Estimates from a network trained on simulations for real and hypothetical materials (not calculations):

[ML-HSE06] C7 Ga4 Pd4 in P-3m1: estimated Eg = 0.0 eV
[ML-r²SCAN with HSE06 band edges] ZrNi on InGaP2(001) (remark: this method failed a lab check): electron Schottky barrier = 0.7 eV
[ML-HSE06] PtMoSe4 in Cmm2, Se on Mo's site (remark: further charges may be stable): acceptor ionization energy (0/−) = 0.7 eV
[ML-r2SCAN] CaSn3O8 in C2/m, (101) surface: surface energy σ = 1.0 J/m^2
[ML-r2SCAN] Hf2 Rh1 Y3(11-20) in P63/mmc: WF = 3.0 eV
[ML-r2SCAN] Te3 Tl2 in C2/c (remark: without LO-TO splitting): highest-frequency Γ mode without LO–TO splitting = 150 1/cm
[ML-r²SCAN+rVV10] Zn2TeSe in P3m1: mh = 0.6 m0
[ML-RPBE] YCo2Si4 in R-3m, (10-14) surface: DFT (RPBE) adsorption energy for H* = -0.5 eV
[ML-HSE06] Cs1 Ga3 O16 Ta2 W2 in P2/c: estimated Eg = 4.5 eV
[ML-r²SCAN+rVV10] Cl11 Li1 Rb3 Ru1 Sr1(1 1 0) in P2/m: ionization potential (IP) = 6.5 eV
[ML-HSE06 + spin-orbit coupling] AlAs0.125P0.75Sb0.125–ZnTe heterointerface on a (001) GaAs substrate (remark: this method failed a lab check): VBO (AlAs0.125P0.75Sb0.125 relative to ZnTe) = -0.8 eV
[ML-r²SCAN+rVV10] Mn1 Pt1 S4(0 0 1) in Imma: surface energy σ = 0.3 J/m^2